Formula, Functional, Remark, E_form [eV/atom]
amorphous Hf86Si10Al4 oxide, ML-r2SCAN+rVV10, a learned potential made the glass, -3.63
amorphous Bi2O3-ZrO2-SrO (molar ratio 47.1:36.8:16.2), ML-r2SCAN+rVV10, a learned potential made the glass, -2.13
amorphous Fe55Si39Mo6, ML-r2SCAN, a learned potential made the glass, -0.08
amorphous Si56Zr22O15H7 (mass density 2.791 g cm⁻³), ML-r2SCAN+rVV10, a learned potential made the glass, -0.62
amorphous Zn0.63Y0.37O0.42N0.51, ML-r2SCAN+rVV10, a learned potential made the glass, -1.58
amorphous Hf20Si3Se31Te46, ML-r2SCAN+rVV10, a learned potential made the glass, -0.54
amorphous Se42Te32As26, ML-r2SCAN+rVV10, a learned potential made the glass, 0.04
amorphous Ni81B19 oxide, ML-r2SCAN+rVV10, a learned potential made the glass, -1.65
amorphous ZrO2-TiO2-B2O3-GeO2 (molar ratio 38.9:36.6:14.3:10.3), ML-r2SCAN+rVV10, a learned potential made the glass, -3.09
amorphous Co79Ti10B11, ML-r2SCAN, a learned potential made the glass, 0.00
amorphous Nb90H10 at 2.799 g/cm³, ML-r2SCAN+rVV10, a learned potential made the glass, 0.28
amorphous Zr69Hf26Al5, ML-r2SCAN, a learned potential made the glass, 0.08
amorphous Zr0.37Hf0.37B0.26O1.34N0.36, ML-r2SCAN+rVV10, a learned potential made the glass, -2.98
amorphous Ti84Cu16, ML-r2SCAN, a learned potential made the glass, 0.07
amorphous BaO-ZrO2 (molar ratio 75:25), ML-r2SCAN+rVV10, a learned potential made the glass, -3.18
amorphous Ta2O5-Al2O3 (molar ratio 54:46), ML-r2SCAN+rVV10, a learned potential made the glass, -3.09
amorphous W88Hf12, ML-r2SCAN, a learned potential made the glass, 0.37
amorphous Al2O3-doped ZrO2 (4.2 mol% Al2O3), ML-r2SCAN+rVV10, a learned potential made the glass, -3.63
amorphous Te46Sb32S22, ML-r2SCAN+rVV10, a learned potential made the glass, -0.05
amorphous P2O5-HfO2-SiO2 (molar ratio 36.1:44.9:19), ML-r2SCAN+rVV10, a learned potential made the glass, -2.90
amorphous La66Al34 oxynitride with 82% N, ML-r2SCAN+rVV10, a learned potential made the glass, -1.90
amorphous B40Ni20Ti40, ML-r2SCAN, a learned potential made the glass, -0.48
amorphous SiO2-Nb2O5-Y2O3 (molar ratio 61.1:28.5:10.4), ML-r2SCAN+rVV10, a learned potential made the glass, -3.03
amorphous Si0.81Y0.19O1.74N0.11, ML-r2SCAN+rVV10, a learned potential made the glass, -2.99
amorphous Se65Te32Si3, ML-r2SCAN+rVV10, a learned potential made the glass, 0.07
amorphous Mg43P15Zr42, ML-r2SCAN, a learned potential made the glass, -0.27
amorphous Mn43P24Co22Sr11, ML-r2SCAN, a learned potential made the glass, -0.31
amorphous Co51B49, ML-r2SCAN, a learned potential made the glass, -0.08
amorphous HfO2-Al2O3-TiO2 (molar ratio 81.8:10.5:7.7), ML-r2SCAN+rVV10, a learned potential made the glass, -3.61
amorphous Lu0.52Hf0.4Si0.08O1.08N0.44, ML-r2SCAN+rVV10, a learned potential made the glass, -3.07
amorphous W80H13C7 (mass density 1.583 g cm⁻³), ML-r2SCAN+rVV10, a learned potential made the glass, 0.43
amorphous W59Y17P15Al9, ML-r2SCAN, a learned potential made the glass, -0.01